Estimates, from a fitted model

For each compound: ML-estimated atomic volume [Å³/atom]; ML-estimated enthalpy of formation [eV/atom]; ML-estimated Young's modulus E [GPa]
Nb2Mg2O7 12.08 -3.0 165
KCoI₃C₆Se₆ 28.1 0.16 15.4
Cu1.8Ag0.2ZnGeSe4 22.0 -0.44 72
MnWCl₅ 24.7 -1.2 26.0
Sr7ZrMo4P2O22 13.20 -2.9 146
Sr₃Pd₂ [No. 148] 31.4 -0.51 36.8
Ca2TeCu2Br2O6 [P21/c] 16.57 -1.8 64
TeH6C3Cr3N 11.11 -0.14 52
Na₂Ti₆CuGe₄N₆O₄ 12.53 -1.5 174
Cs₂Re₃Te₆ 33.5 -0.43 33.1
Zn13Pd 14.75 -0.16 112
RbH3S2O6 13.46 -1.3 21.4
Na₂SrTi₂MnSe₈ 25.2 -1.3 38.4
Tb₀.₄Er₁.₆Pd₂Pb [No. 127] 21.6 -0.9 84
Tb0.8Cr0.2GdSe3 24.1 -1.9 85
LaH₉C₃ 9.63 -0.31 32.8
TmV₂O₆ 12.15 -2.9 142
V12FeSi6Bi2As9 15.62 -0.42 170
CaNi₂P₂H₄O₁₀ 9.37 -2.0 123
Sn₅B₂Au₆ 19.20 -0.07 70
KBa3SbF6 22.1 -3.4 46.2
Nd5Dy3S12 22.9 -2.4 94
La₄SiS₂O₄ [No. 38] 19.24 -3.1 122
Nd2O2Se2 20.0 -2.8 97
Zn₂Cu₂H₂Se₂O₁₁ 11.40 -1.1 78
RbNb2O6 15.34 -2.7 124
C₂TeI₄SeF₆ 25.3 -1.0 13.6
NbGe₂BiO₈ 13.00 -2.0 135
EuFe2Pt 17.83 -0.36 106
SmIn₂.₉Ga₀.₁S₆ 22.0 -1.2 73
LuCu0.6Ir0.4Sn 20.2 -0.70 142
In₁₅F₂₀S 18.49 -2.1 34.3